Predictions of a model fitted to DFT for materials that may not exist (not calculations).

Calculations on K₃NaSn₂O₆(01-1) (P-1) (from the bulk band edges) with ML-HSE yield an ionization energy of 5.2 eV. With an ML model of a dielectric-dependent hybrid + spin-orbit coupling, we obtain for SrSnO3/Ba0.5Pb0.5Hf0.75Ge0.25O3 on KTaO3(001) (remark: this method failed a lab check) a hole barrier from the first layer into the second of -1.2 eV. Calculations on the ZrCu₅/3C-SiC(001) interface with ML-r2SCAN with HSE06 band edges (remark: this method failed a lab check) yield an electron barrier of 0.4 eV. Calculations on Ni₃RhGe₄ (Pm) with ML-r²SCAN yield a predicted band gap of 0.0 eV. With ML-r²SCAN, we obtain for Li₄RhGeO₆ (C2) a static dielectric constant of 17. Calculations on a scandium interstitial in scandium zirconate (Sc₄Zr₃O₁₂) (P-1) (optimal growth conditions for forming the defect) with ML-r2SCAN with HSE06 band edges (remark: further charges may be stable) yield a formation energy with Fermi level in mid gap of -0.9 eV. Calculations on La₂Pt₃PdSb₄ (P-4m2) with ML-r²SCAN yield a formation energy of -1.0 eV/atom. With ML-r2SCAN, quasi-harmonic to first order, we obtain for NaAl6NiAg3 (I4mm) a mean linear thermal expansion at 300 K by r2SCAN of 17 10⁻⁶/K. With ML-RPBE, we obtain for Ga₈Sb₇As(110) (F-43m) an adsorption energy of H by RPBE of 0.6 eV. Calculations on AgAuF₆ (R-3) with ML-HSE yield a predicted band gap of 1.4 eV. Calculations on the junction between SrZr₀.₅Sn₀.₅O₃ and KTaO₃ (substrate: SrTiO₃(001)) with an ML model of a dielectric-dependent hybrid + spin-orbit coupling (remark: this method failed a lab check) yield a hole barrier from the first layer into the second of -0.3 eV. With ML-r2SCAN+rVV10, we obtain for DyH₂(111)/Cu₂MgSiS₄(010), fit 2 (remark: this method failed a lab check) a work of separation of 0.9 J/m². With ML-r²SCAN, we obtain for FePd₈Pt₂(10-1) (C2/m) a surface energy of 1.8 J/m2. Calculations on Ti₄SnP (P-42₁m) with ML-r²SCAN yield a shear modulus of 68 GPa. Calculations on the 1L MoSe₂/a-Ca₀.₉Hf₀.₁Te₁.₁ interface with ML-r2SCAN with hybrid band edges (remark: a learned potential made the glass; this method failed a lab check) yield an electron barrier of 2.0 eV. With ML-r²SCAN, we obtain for ZrGa₃Al₂(11-20) (P6₃/mmc) a work function of 4.2 eV. With ML-HSE, we obtain for MnTaO₄(211) (I4₁md) (from the bulk band edges) an ionization energy of 7.5 eV. Calculations on Sr₆N₃HCl₂ (P-3m1) with ML-r²SCAN yield an electronic permittivity of 4.5. With ML-HSE, we obtain for the (110) surface of K3BiCl6 (P42/m) (from the bulk band edges) an ionization energy of 6.8 eV. With ML-r²SCAN, we obtain for Sr6RuN5 (Cc) a hole mass of 8 m_e. Calculations on Na3Sr3GaAs4 (P63mc) with ML-r2SCAN and r2SCAN+rVV10 yield an electronic permittivity of 7.4. Calculations on Sc₃Zr₄Hf (Pmm2) with ML-r²SCAN yield a bulk modulus of 78 GPa. Calculations on Hf5Cu5Sn3Ru2O25 (P-42m) with ML-r2SCAN+rVV10 yield a bulk modulus of 219 GPa. Calculations on LaZn on AlGaN2(10-10) with ML-r²SCAN yield an interface energy of -0.2 J/m². Calculations on the NbO/ZnS(110) interface with ML-r2SCAN with HSE06 band edges (remark: this method failed a lab check) yield an electron barrier of 1.4 eV. Calculations on CoIrMgRh (F-43m) with ML-r²SCAN yield a formation energy of -0.2 eV/atom. With ML-r²SCAN, we obtain for CaNi₄Sn₂(411) (I-43m) a work function of 3.8 eV. Calculations on the junction between HgCdTe (Hg fraction 0.6875) and HgMgTe (Hg fraction 0.125) (substrate: CdTe(001)) with ML-HSE06 + spin-orbit coupling (remark: this method failed a lab check) yield a hole barrier from the first layer into the second of 0.8 eV. Calculations on the 1L MoSe₂/PtTe interface with ML-r2SCAN+rVV10 yield a unrelaxed work of separation of 0.3 J/m². With ML-r²SCAN, we obtain for Co-Zr-Ta glass (15 at.% Zr and 11 at.% Ta, balance Co) (remark: a learned potential made the glass) a density of 9.7 g/cm³. Calculations on HgGeF₆ (Cccm) (temperature: 300 K) with ML-r²SCAN yield an isotopically pure lattice thermal conductivity of 1.5 W/(m K). Calculations on the junction between Si and SiGe (Ge fraction 0.1875) (substrate: Si₀.₂₈₁₂₅Ge₀.₇₁₈₇₅(001)) with ML-HSE06 + spin-orbit coupling (remark: this method failed a lab check) yield an electron barrier from the first layer into the second of 0.1 eV.